At the ML-HSE06 level, Mg4HfN4 in No. 2 shows an optical permittivity ε_opt of 5.06.
At the ML-HSE06 level, Zn3SiHg3Te4S2 in No. 3 shows an optical permittivity ε_opt of 8.7.
According to ML-r2SCAN+U+rVV10 and HSE06, KCaUBr6 in No. 163 has an optical permittivity ε_opt of 2.86.
According to ML-r2SCAN, LiGaZr2O6 in No. 146 has an optical permittivity ε_opt of 4.34.
According to ML-r2SCAN, K2HgSiO4 in No. 194 has an optical permittivity ε_opt of 2.91.
According to ML-r2SCAN and HSE06, Ag2Cu(TaO3)4 in No. 2 has an optical permittivity ε_opt of 4.75.
According to ML-HSE06, ZnFe2F6 in No. 136 has an optical permittivity ε_opt of 2.36.
According to ML-HSE06, GeWO5 in Ima2 has an optical permittivity ε_opt of 3.89.
According to ML-HSE06, SrCa2CdSe4 in No. 63 has an optical permittivity ε_opt of 5.32.
According to ML-r2SCAN and r2SCAN+rVV10, K2Eu2MgSn2Se7 in No. 227 has an optical permittivity ε_opt of 8.1.
According to ML-r2SCANh, Y2HfMn2Fe2O10 in No. 91 has an optical permittivity ε_opt of 4.65.
According to ML-r2SCAN, Ag2NiGeO4 in P2/m has an ε_elec from r2SCAN of 6.12.
According to ML-r2SCAN, GdMgCd4Cu3O8 in No. 4 has an optical permittivity ε_opt of 5.25.
At the ML-r2SCAN and HSE06 level, KHS2O7 in P21/c shows an optical permittivity ε_opt of 2.15.
According to ML-r2SCAN, NaVO3 in C2/c has an optical permittivity ε_opt of 3.05.
At the ML-r2SCAN level, Mg2CdZn2Se5 in No. 119 shows an optical permittivity ε_opt of 5.41.
At the ML-r2SCAN level, Mn4Sn11MoO32 in No. 69 shows an ε_elec from r2SCAN of 5.18.
According to ML-HSE06, K2NaPaTeMo3O15 in No. 173 has an optical permittivity ε_opt of 3.56.
At the ML-r2SCAN and r2SCAN+rVV10 level, BaSrMg2Te4 in No. 1 shows an optical permittivity ε_opt of 5.82.
At the ML-HSE06 level, RaLa2MnS5 in No. 140 shows an optical permittivity ε_opt of 6.06.
At the ML-HSE06 level, Ni2ZrO4 in P1 shows an optical permittivity ε_opt of 4.52.
According to ML-HSE06, on the structure from r2SCAN+U, Bi2CdMnO6 in No. 146 has an optical permittivity ε_opt of 6.43.
At the ML-HSE06 level, Ac2TiO5 in No. 62 shows an optical permittivity ε_opt of 3.85.
According to ML-r2SCAN, EuHfO3Cl in No. 5 has an optical permittivity ε_opt of 4.48.
At the ML-HSE06 level, TeO3 in No. 14 shows an optical permittivity ε_opt of 3.88.
According to ML-r2SCAN, Ba2CaO2I2 in No. 139 has an ε_elec from r2SCAN of 3.89.
According to ML-r2SCAN, CeAgGe in No. 186 has an ε_elec from r2SCAN of 20.8.
According to ML-HSE06, ScMoN3 in No. 11 has an optical permittivity ε_opt of 7.41.
According to ML-HSE06, CaSnO3 in No. 221 has an optical permittivity ε_opt of 3.72.
At the ML-r2SCAN level, PbS2 in No. 72 shows an ε_elec from r2SCAN of 7.77.
At the ML-r2SCAN level, Li3TaO4 in No. 12 shows an optical permittivity ε_opt of 3.70.
At the ML-r2SCAN level, Mg10Cd7Te15Se2 in No. 8 shows an optical permittivity ε_opt of 5.73.